Rough figures, taken from calculations and perturbed at random

1. wurtzite GaN, C_Ga-N_i pair: approximate HSE06 binding energy of the complex formed via C_Ga(+1) + N_i(+1) → C_Ga–N_i(+2) 1.61 eV
2. baddeleyite-type HfO2, Ba_Hf-Ca_Hf complex: approximate HSE06 energy gain upon Ba_Hf(-2) + Ca_Hf(-2) → Ba_Hf–Ca_Hf(-4) -0.81 eV